Neural-network predictions for materials that may not exist (not calculations):

With ML-r²SCAN+rVV10, we obtain for Nb(110) on Mo2C(110) (ζ-Fe2N structure) (remark: this method failed a lab check) a W_ad (capped at 2γ_metal) of 4.6 J m-2.
With ML-r2SCAN meta-GGA, we obtain for orthorhombic NiSi₃ in No. 64 a cohesive energy (E_coh) of 4.8 eV atom⁻¹.
Calculations on monoclinic CaNpO₄ in No. 12 with ML-r2SCAN meta-GGA yield an electron polaron effective mass of 6 m0.
Calculations on trigonal LiLaSb in No. 156 with ML-r²SCAN+rVV10 yield a calculated density of 5.6 g/cc.
Calculations on MgTa3O8 in Cm with ML-PBEsol+U yield a hydrostatic d coefficient magnitude of 2.1 pC/N.
Calculations on orthorhombic Y₃ZnS₂ in No. 63 with ML-r²SCAN+rVV10 yield a D(E_F) of 0.55 per eV per atom.
Calculations on Sr_Na in rhombohedral NaGaO₂ in No. 166 with ML-r²SCAN with HSE06 band edges (remark: further charges may be stable) yield a donor ionization energy (0/+1) of 0.0 eV.
With ML-r2SCAN meta-GGA, we obtain for trigonal HgAlIO₆ in No. 163 an energy offset between the first and second valence bands of 0.00 eV.